Estimated by a model fitted to DFT

When one Na atom in an interstitial position with one Co atom in an interstitial position as its nearest neighbour in 4H-SiC is calculated with ML-estimated HSE06, the reaction energy gain for Co_i(+2) + Na_i(+1) → Co_i–Na_i(+3) is -0.71 eV.
When the Zr-on-La substitution and the Se_O substitutional defect side by side in hexagonal La2O3 is calculated with surrogate HSE06, the complex binding energy for total charge +7 is 0.34 eV.
When the N_O-Fe_i pair in rutile GeO2 (P42/mnm) is calculated with estimated HSE06 (remark: shallow levels aren't counted), the ε(+1/0) referenced to the valence band edge is 2.75 eV.
We ran ML-predicted HSE06 on a nearest-neighbor pair of germanium replacing a gallium atom and calcium on the gallium site in α-GaN (remark: shallow levels aren't counted) and found that its transition level above valence band (+1/0) is 0.18 eV.